Estimates for ideal, clean interfaces

Compound  Functional  Ideal work of separation [J m⁻²]
cubic CsPbBr3(110)/InGaAs2(112) [zincblende (110)] interface  estimated r²SCAN+rVV10  0.46
WP2(021)/HfH2(112) interface  estimated r²SCAN+rVV10  2.75